Estimates, from a fitted model

Columns: ML-estimated band gap E_g [eV]; ML-estimated mean atomic volume [Å^3]; ML-estimated heat of formation [eV/atom]; ML-estimated Young's modulus E [GPa]
SiS0.6O1.4 is 6.3, 17.12, -2.46, 63
AsCBr is 3.4, 27.8, 0.54, 12.3
K2Sb4O11 is 3.3, 14.49, -1.75, 140
K2GeTe3 is 1.2, 36.9, -0.73, 18.1
BaFe3AgS6 (Pnma) is 0.8, 21.8, -0.86, 49.5
VCaLiO4 is 3.6, 12.78, -2.82, 95
Cu1.8S0.97Se0.03 is 2.2, 15.35, -0.26, 67
CsAu2TeS6 is 1.9, 26.9, -0.28, 27.7
BCoO3 is 2.3, 8.10, -1.95, 312
Ba2MnAg1.86Se2O1.8S0.2 is 1.2, 20.7, -1.69, 78
LiZnHSO5 is 6.5, 10.08, -1.78, 79
cubic Rb2PtCl5.98Br0.02 (Fm-3m, cubic) is 2.2, 27.0, -1.45, 19.5
AgRb2AsC6S13 is 2.5, 22.9, -0.14, 15.2
La2Ni0.9Zn0.1O4 is 3.7, 13.52, -3.03, 166
HgTlAgGeSe4 is 1.4, 26.4, -0.29, 32.3
CsPbI0.7Br2.3 is 2.3, 40.3, -1.33, 18.6
Al0.85Ga0.15CuH2 is 2.1, 9.82, -0.06, 110
Cs4HgSe3.97S0.03HO0.5 is 1.8, 35.2, -0.97, 17.3
PbCdGdCsS4 is 2.4, 27.8, -1.34, 48.4
Ag4Cu4Ga5Sb3Se18 is 1.3, 24.4, -0.41, 47.7
Fe2TiS5 is 0.46, 17.62, -0.91, 84
Fe0.8S0.2AlB14 is 1.7, 7.73, -0.17, 388
Gd4Se3O4 is 1.8, 18.76, -3.00, 95
InSb0.95As0.05 is 0.16, 33.8, -0.16, 55
ErLi3P2O8 is 7.8, 10.95, -2.97, 113
Cs2ZrCl4Br2 is 4.0, 32.8, -2.20, 19.0
Cu2MnO4 is 1.2, 10.21, -1.24, 133
BeSe0.95S0.05 is 3.9, 16.99, -0.96, 129
Ca0.7Sr0.3Ti0.5Pt0.5O3 is 1.9, 11.60, -2.63, 207
Ba0.99Ni0.01Be2BO3F3 is 6.7, 11.63, -3.42, 102
I0.95Br0.05 is 1.2, 43.0, -0.04, 12.8
Ag2P7 is 1.5, 20.2, -0.08, 83